# A fitted model's guesses for real and hypothetical materials (not first-principles results)

Ca4Mg3Zn5N8 (P3m1)
functional: ML-r²SCANh
estimated minimum direct band gap: 1.96 eV

Li3Na14HBr18 (P31m)
functional: ML-HSE06
estimated minimum direct band gap: 5.03 eV

Na2MgF4 (I4/mmm)
functional: ML-HSE06
estimated minimum direct band gap: 8.66 eV

K2SnBr3F3 (P213, cubic)
functional: ML-r2SCAN
estimated minimum direct band gap: 3.38 eV

MgCdSi2MoSe2 (Imm2, orthorhombic)
functional: ML-r²SCAN+rVV10
estimated minimum direct band gap: 0.75 eV

Ra2SrTe3 (P-3m1, trigonal)
functional: ML-r²SCAN+rVV10
estimated minimum direct band gap: 2.42 eV

Bi23InSn2O40 (P1, triclinic)
functional: ML-r²SCANh
estimated minimum direct band gap: 3.53 eV

O7H3Br2N (C2/m, monoclinic)
functional: ML-HSE06
estimated minimum direct band gap: 4.73 eV

Mg4Ni2Y3Sb3O18 (P1, triclinic)
functional: ML-HSE06
estimated minimum direct band gap: 4.51 eV

Ca3MnMoPtO7 (Imm2)
functional: ML-r²SCAN+U
estimated minimum direct band gap: 0.92 eV

K2CaGeCl6 (P4/m, tetragonal)
functional: ML-HSE06
estimated minimum direct band gap: 4.59 eV

AcScGaSbO7 (Imma, orthorhombic)
functional: ML-r2SCAN
estimated minimum direct band gap: 3.47 eV